Estimates from a network trained on simulations for possibly hypothetical materials (not simulated directly).

Q: What does ML-DFT (r2SCAN) give for largely disordered IrLu/amorphous HfO₂, with 7 O/nm² at the interface (remark: a learned potential made the glass)?
A: The work of separation W_sep without relaxation is 4.25 J m⁻².